These calculated values have been blurred a little, so none is exact.

Here the metastable transition level below conduction band (0/-1) for Sn on Si's site next to interstitial F in diamond cubic Si (Fd-3m) is given by approximate hybrid DFT (HSE06) as about 1.4 eV.
Modelling Be in place of Al or Ga at the interface of Al0.5Ga0.5As on GaAs(001) (1.56×10¹⁴ per cm²) with approximate DFT (r2SCAN), one finds that the segregation energy (from the interior of GaAs) is about 0.03 eV.
Question: For a boron–lithium defect pair (B_Mg–Li_Mg) in B1 MgO (remark: at or just beyond a band edge in HSE06), what is the transition level below conduction band (-1/-2) in approximate PBE0? Answer: 0.4 eV.
In this work, the segregation energy per defect for a Σ5(210) grain boundary in Cu with O at interstitial site 1 (2-fold supercell) at the approximate LDA (Quantum ESPRESSO, on a learned potential's structure) level is -1.18 eV.
Approximate hybrid DFT (HSE06) | the magnesium–vacancy pair moving on the yttrium sublattice in Y2O3 (Ia-3, bixbyite, net charge -4) (remark: The guest and the vacancy have formal charges of one sign, so they may repel, and be kept together only by the definition) | migration barrier (in all three dimensions) | about 2.4 eV
As for an aluminum–aluminum defect pair (Al_Hf–Al_Hf) in HfO2 (Pca21) (remark: the host may rearrange around Al_Hf–Al_Hf(0)), the binding energy (positive if they attract) (Al_Hf(0) + Al_Hf(0) → Al_Hf–Al_Hf(0)) with approximate hybrid DFT (HSE06) comes out at 1.96 eV.
For a Σ3(112) GB in W with Si segregated to the small-volume substitutional site, approximate r2SCAN (Ansatz, on a learned potential's structure, grain ang: 16, mesh ang: 40) gives the segregation energy per defect as about -0.6 eV.
According to approximate DFT (r2SCAN), the upper bound on the migration barrier (in all three dimensions) for Sn_i migration in TiO2 (P42/mnm, rutile, net charge +4) equals 1.85 eV.
If you need the segregation energy per defect for a Σ11(332) grain boundary in copper with oxygen occupying interstitial position 1, approximate LDA (VASP, on a learned potential's structure, mesh ang: 32) gives about -0.9 eV.
Estimated hole barrier from the lower sheet into the upper for In2Se3-tet on GeS (remark: this method failed a lab check: barrier for holes) (approximate r2SCAN+rVV10 with HSE06 band edges): 0.4 eV.
With approximate hybrid DFT (HSE06), the partition energy (inside AlN less inside GaN) for Bi in place of N at the interface of AlN on GaN(0001) (2.85×10¹⁴ per cm²) is 1.9 eV.
We report the approximate hybrid DFT (HSE06) transition level above valence band (+1/-1) for Ge on Al's site in wurtzite AlN (P63mc) as about 4.84 eV.
This section concerns substitutional P on Ge or Si sites at the Ge/Si(110) interface (0.8×10¹⁴ per cm²), whose segregation energy (from the interior of Ge) in approximate DFT (r2SCAN) is about 0.04 eV.
When Mg on Hf's site next to N on O's site in HfO2 (Pca21) is treated with approximate DFT (r2SCAN), the lowest energy found relative to the nearest pair (charge -3, 4.18 Å apart) is about -0.68 eV.
The predicted migration barrier (in all three dimensions) for the molybdenum–vacancy pair moving on the copper sublattice in Cu (Fm-3m, fcc), using approximate DFT (r2SCAN), is 0.56 eV.
